Machine-learning estimates for possibly hypothetical materials (not calculations).

Calculations on the CuZn (110)/CaO (001) interface with ML-r2SCAN+rVV10 (remark: this method failed a lab check) yield an ideal work of separation (W_sep) of 0.78 J/m².
Calculations on the CuAu (101)/BaO-terminated BaZrO3 (001) interface with ML-r2SCAN+rVV10 (remark: this method failed a lab check) yield an ideal work of separation (W_sep) of 0.80 J/m².